# Learned estimates of DFT results for known or invented materials (not first-principles results)

[ML-r2SCAN with hybrid band edges] amorphous In0.6P0.4O1.9/InGaP2 heterojunction (remark: a learned potential made the glass; this method failed a lab check): electron barrier = 0.37 eV